Surrogate-model predictions

{"compound": "Mg(0001) coating on baddeleyite-type ZrO2(−111)", "method": "surrogate r²SCAN+rVV10", "remark": "this method failed a lab check: a work of adhesion's change between two substrates", "interfacial cleavage energy [J/m²]": 0.99}
{"compound": "P4/mmm K2PtCl4(001)/F-43m BAs(110) stack", "method": "surrogate r²SCAN+rVV10", "work of separation (WoS) [J/m²]": 0.17}
{"compound": "Fm-3m Th(100)/P-3m1 SiTe2(10-10) stack", "method": "surrogate r²SCAN+rVV10", "work of separation (WoS) [J/m²]": 2.73}
{"compound": "P42/mnm V8N(110)/P21/m HfS3(001) stack", "method": "surrogate r²SCAN+rVV10", "remark": "this method failed a lab check: work of separation", "work of separation (WoS) [J/m²]": 3.86}
{"compound": "P4/mmm TiAl(001) on R-3m Bi2GeTe4(0001)", "method": "surrogate r²SCAN+rVV10", "remark": "this method failed a lab check: work of separation", "work of separation (WoS) [J/m²]": 2.55}
{"compound": "P63/mmc Zn(10-10) on Pbca ZnAs(100)", "method": "surrogate r²SCAN+rVV10", "remark": "this method failed a lab check: work of separation", "work of separation (WoS) [J/m²]": 0.83}
{"compound": "Im-3m Li(110)/Cmce CoGe2(110) stack", "method": "surrogate r²SCAN+rVV10", "work of separation (WoS) [J/m²]": 2.15}
{"compound": "I4/mmm WSi2(001)/Pm-3m ScRh3(100) stack", "method": "surrogate r²SCAN+rVV10", "work of separation (WoS) [J/m²]": 5.63}
{"compound": "Cd(0001) on MoB(110) (α-MoB structure)", "method": "surrogate r²SCAN+rVV10", "remark": "this method has passed no lab check, and failed one on pairs that react", "interfacial cleavage energy [J/m²]": 1.89}
{"compound": "I4/mmm In(101)/I-42m Cu2CdGeSe4(001) stack", "method": "surrogate r²SCAN+rVV10", "remark": "this method failed a lab check: work of separation", "work of separation (WoS) [J/m²]": 0.63}
{"compound": "Pbam Y4C5(100)/Pm-3m CoGa(110) stack", "method": "surrogate r²SCAN+rVV10", "work of separation (WoS) [J/m²]": 1.69}
{"compound": "Fm-3m LuS(100)/P42/n Zr3Si(110) stack", "method": "surrogate r²SCAN+rVV10", "work of separation (WoS) [J/m²]": 2.51}
{"compound": "Im-3m Mo(111) on Fm-3m Li2S(110)", "method": "surrogate r²SCAN+rVV10", "remark": "this method failed a lab check: work of separation", "work of separation (WoS) [J/m²]": 1.49}
{"compound": "Fm-3m PrN(100)/Fm-3m HfO2(110) stack", "method": "surrogate r²SCAN+rVV10", "work of separation (WoS) [J/m²]": 1.34}
{"compound": "I4/m Nb5Se4(100)/Pna21 MgSiN2(010) stack", "method": "surrogate r²SCAN+rVV10", "remark": "this method failed a lab check: work of separation", "work of separation (WoS) [J/m²]": 0.36}
{"compound": "F-43m BN(110)/R-3m B6As(10-11) stack", "method": "surrogate r²SCAN+rVV10", "work of separation (WoS) [J/m²]": 1.28}
{"compound": "Fm-3m TiN(100) on R-3m Sr2NI(11-20)", "method": "surrogate r²SCAN+rVV10", "remark": "this method failed a lab check: work of separation", "work of separation (WoS) [J/m²]": 0.57}
{"compound": "Fm-3m Cu(110)/R-3m Pt3Te4(0001) stack", "method": "surrogate r²SCAN+rVV10", "work of separation (WoS) [J/m²]": 1.54}
{"compound": "Fm-3m Rh(111) on Pmmn CuTe(001)", "method": "surrogate r²SCAN+rVV10", "work of separation (WoS) [J/m²]": 1.76}
{"compound": "Pm-3n Mo3Ga(100) on Pnma Co2Si(100)", "method": "surrogate r²SCAN+rVV10", "work of separation (WoS) [J/m²]": 5.03}
{"compound": "P4/mmm CoPt(001) on R-3m Sr3P2O8(01-15)", "method": "surrogate r²SCAN+rVV10", "remark": "this method failed a lab check: work of separation", "work of separation (WoS) [J/m²]": 1.13}
{"compound": "I41md NbP(001)/P-3m1 CaMg2Bi2(0001) stack", "method": "surrogate r²SCAN+rVV10", "remark": "this method failed a lab check: work of separation", "work of separation (WoS) [J/m²]": 2}
{"compound": "I4/mmm Hf3Te2(001)/P63/mcm Hf5Si3(10-10) stack", "method": "surrogate r²SCAN+rVV10", "work of separation (WoS) [J/m²]": 1.9}
{"compound": "P4/mcc NbTe4(100)/P63/mmc PtSn(10-10) stack", "method": "surrogate r²SCAN+rVV10", "work of separation (WoS) [J/m²]": 0.7}
{"compound": "Pm-3m Fe4N(110) on Pnma NiSi(001)", "method": "surrogate r²SCAN+rVV10", "work of separation (WoS) [J/m²]": 3.7}
{"compound": "P63/mcm Hf5Si3(10-10)/Pbca ZnSb(100) stack", "method": "surrogate r²SCAN+rVV10", "remark": "this method failed a lab check: work of separation", "work of separation (WoS) [J/m²]": 2.46}
{"compound": "Fm-3m Na2O(110)/P-4m2 HgCdTe2(100) [zincblende (110)] stack", "method": "surrogate r²SCAN+rVV10", "work of separation (WoS) [J/m²]": 0.65}
{"compound": "Pt(001) on Mg-ended KMgF3(001) (cubic perovskite structure)", "method": "surrogate r²SCAN+rVV10", "remark": "this method failed a lab check: a work of adhesion's change between two substrates", "interfacial cleavage energy [J/m²]": 0.55}
{"compound": "Fm-3m Ag(100) on I-42m Cu2ZnSiTe4(110)", "method": "surrogate r²SCAN+rVV10", "remark": "this method failed a lab check: work of separation", "work of separation (WoS) [J/m²]": 0.97}
{"compound": "P63/mmc Os(10-11)/I41/amd Sn(100) stack", "method": "surrogate r²SCAN+rVV10", "work of separation (WoS) [J/m²]": 3.58}
{"compound": "Pm-3m TbHg(110) on P-4m2 InGaSb2(001) [zincblende (100)]", "method": "surrogate r²SCAN+rVV10", "remark": "this method failed a lab check: work of separation", "work of separation (WoS) [J/m²]": 1.7}
{"compound": "Fm-3m ErSb(100)/P4/nmm InBi(001) stack", "method": "surrogate r²SCAN+rVV10", "work of separation (WoS) [J/m²]": 0.55}